Predictions of a model fitted to DFT for materials that may not exist (not calculations):

Task: estimate the ML-PBEsol with spin–orbit coupling result for Ca2InPt2 in Immm, orthorhombic.
Answer: ρ(300 K) 17.0 μΩ-cm

Task: estimate the ML-DFT-PBEsol result for Nb2CrSe4 in C2/m.
Answer: ρ(300 K) 175 μΩ-cm

Q: What does ML-PBEsol with spin–orbit coupling give for Ti12PdRu9Au2 in Pmmm, orthorhombic?
A: The ρ(300 K) is 24.1 μΩ-cm.

Q: What does ML-PBEsol with spin–orbit coupling give for Co10Sn2S in P31m, trigonal?
A: The ρ(300 K) is 52 μΩ-cm.

Task: estimate the ML-DFT-r2SCAN result for BaSc4In5 in P4/mmm, tetragonal.
Answer: ρ(300 K) 42.3 μΩ-cm

Task: estimate the ML-PBEsol with spin–orbit coupling result for YPdSi in P-62m, hexagonal.
Answer: ρ(300 K) 52 μΩ-cm

Task: estimate the ML-DFT-r2SCAN result for PtPd in P4/mmm, tetragonal.
Answer: ρ(300 K) 8.8 μΩ-cm

Q: What does ML-DFT-PBEsol give for Ti17Al12 in I-43m, cubic?
A: The ρ(300 K) is 188 μΩ-cm.

Task: estimate the ML-DFT-r2SCAN result for CaFe4Ge6 in I-42m.
Answer: ρ(300 K) 154 μΩ-cm

Q: What does ML-DFT-r2SCAN give for Li2Nb6Al3Ir2 in C2/m?
A: The ρ(300 K) is 57 μΩ-cm.

Q: What does ML-DFT-r2SCAN give for Hf2BC in Cmcm?
A: The ρ(300 K) is 24.8 μΩ-cm.

Q: What does ML-DFT-r2SCAN give for Pd6In2P in P-62m, hexagonal?
A: The ρ(300 K) is 16.5 μΩ-cm.

Task: estimate the ML-PBEsol with spin–orbit coupling result for InC2 in P-3m1, trigonal.
Answer: ρ(300 K) 8.7 μΩ-cm

Task: estimate the ML-DFT-r2SCAN result for Ca2NiC in P-6m2.
Answer: ρ(300 K) 11.3 μΩ-cm

Q: What does ML-DFT-PBEsol give for Y2P in P-31m, trigonal?
A: The ρ(300 K) is 94 μΩ-cm.

Q: What does ML-DFT-PBEsol give for Sc3Tl4 in Cmmm, orthorhombic?
A: The ρ(300 K) is 35.8 μΩ-cm.

Task: estimate the ML-DFT-r2SCAN result for MgCuP in Pnma, orthorhombic.
Answer: ρ(300 K) 54 μΩ-cm

Q: What does ML-DFT-r2SCAN give for Ti3C2 in C2/m, monoclinic?
A: The ρ(300 K) is 28.6 μΩ-cm.

Task: estimate the ML-DFT-PBEsol result for CoBa5 in P4/mmm, tetragonal.
Answer: ρ(300 K) 65 μΩ-cm

Task: estimate the ML-DFT-r2SCAN result for CuCo2O4 in Fd-3m.
Answer: ρ(300 K) 59 μΩ-cm

Q: What does ML-DFT-r2SCAN give for Pt2Ge3 in P-3m1, trigonal?
A: The ρ(300 K) is 30.3 μΩ-cm.

Q: What does ML-DFT-PBEsol give for GdRu2B2 in I4/mmm, tetragonal?
A: The ρ(300 K) is 24.8 μΩ-cm.

Q: What does ML-DFT-r2SCAN give for SrPt2Au3 in P6/mmm, hexagonal?
A: The ρ(300 K) is 12.3 μΩ-cm.

Task: estimate the ML-DFT-r2SCAN result for FeC in Cmcm.
Answer: ρ(300 K) 20.4 μΩ-cm